Estimated by a model fitted to DFT

hexagonal Ru(0001)/tetragonal Li2CN2(101) interface / surrogate r2SCAN+rVV10 (remark: this method failed a lab check: work of separation) / work of separation: 0.83 J/m²
P63/mmc Nb2GaC(10-10) on Pm-3m SrHg(110) / surrogate r2SCAN+rVV10 / work of separation: 1.5 J/m²